These calculated values have been blurred a little, so none is exact

According to approximate r2SCAN, interstitially diffusing Ni [+1] in cuprite Cu2O (unpaired electrons: 1) has a hopping barrier for long-range diffusion (in all three dimensions) of 0.96 eV.

According to approximate r2SCAN, Sb_Si with a neighbouring V_Si, q = -2 in 4H-SiC (unpaired electrons: 1) has a long-range migration barrier (at least along [1 2 0]) of 2.13 eV.